The following values are all machine-learning estimates of the named functional's results, rather than calculations or measurements. Some random noise has been added.

With the surrogate HSE functional, the pair binding energy (neutral pair from neutral constituents, > 0 is attractive) for the F–Mg complex (F(Ge)–Mg(Ge)) in diamond-cubic Ge works out to about 3.0 eV.
The table lists the surrogate HSE E_bind (positive means attraction) for neutral pair from neutral constituents for P on O's site next to interstitial Fe in β-Ga2O3 (C2/m) as about 1.7 eV.
For reference, the surrogate HSE binding energy E_b (isolated defects minus complex) for neutral pair from neutral constituents for the Hf interstitial complexed with a substitutional Be impurity (Hf_i–Be_Ge) in diamond-cubic Ge is 2.01 eV.
[surrogate r²SCAN] The minimum segregation energy (interface minus semiconductor interior, at the most favourable site) for substitutional beryllium on the Si site placed at the Pb-on-Si(111) interface (remark: an idealized interface) is -0.8 eV.
The binding energy (positive if they attract) (between neutral defects) for substitutional Mo next to substitutional Nb in germanium (Ge), according to surrogate HSE, is 2.0 eV.
Within the surrogate r²SCAN approximation, the segregation energy (energy change on moving the dopant from inside the semiconductor to its most stable interface site) for an interstitial hafnium atom at the interface between VIr (relaxed from COD 2310206) and SiGe(100) (remark: an idealized interface) takes the value -3.24 eV.
Question: For diamond cubic elemental silicon containing an interstitial sulfur atom attached to a single MgV defect (remark: all defects neutral), what is the binding energy of the added interstitial in surrogate HSE? Answer: 4.9 eV.
At the surrogate HSE level, the binding energy Eb for neutral pair from neutral constituents (positive if bound) for Sc on the Ga site next to Br on the As site in cubic GaAs is 1.0 eV.
With the surrogate r²SCAN functional, the bulk-to-interface segregation energy for an interstitial tantalum atom at the interface of a-Ba$_{0.8}$La$_{0.2}$O$_{1.1}$ on Si(100) (remark: an idealized interface; a learned potential made the glass) works out to 0.3 eV.
Surrogate HSE puts the interstitial trapping energy for a single palladium interstitial added to the Al2V complex in elemental silicon-I (remark: all defects neutral) at about 3.5 eV.
Surrogate HSE predicts the binding energy Eb for neutral pair from neutral constituents (positive if bound) for Zn-site Pt next to Zn-site Y (PtZn–YZn) in wurtzite zinc monoxide (P6_3mc) to be 1.45 eV.
In surrogate r²SCAN, the segregation energy (negative when the best interface site is more stable than a site inside the semiconductor) associated with the cobalt interstitial at an interface site in the NiGa (CsCl type)/Si(100) stack (remark: an idealized interface) is -2.1 eV.
With exchange and correlation described by surrogate HSE, the attachment energy (one extra neutral interstitial joining a neutral cluster, positive if bound) for Si containing the silver interstitial attached to a dopant-vacancy complex of composition Sn2V is 3.1 eV.
The best-site segregation energy (interface minus semiconductor interior) obtained with surrogate r²SCAN for interstitial cobalt at the boundary between Si(100) and a film of a-Hf$_{0.6}$Mg$_{0.4}$O$_{1.6}$ (remark: an idealized interface; a learned potential made the glass) is -0.3 eV.
The value we adopt for the surrogate r2SCAN+rVV10 relaxed film-substrate work of separation of the AgMg(110)/TiSi-terminated Ti$_{5}$Si$_{3}$(10$\bar{1}$1) interface with nitrogen at 0.44 monolayer coverage (remark: this method has passed no lab check, and failed one on pairs that react) is 2.12 J/m2.
The surrogate HSE data give the binding energy (positive if they attract) (between neutral defects) for the chromium-aluminum pair (Cr_Al–Al_i) in θ-Al2O3 as 2.0 eV.
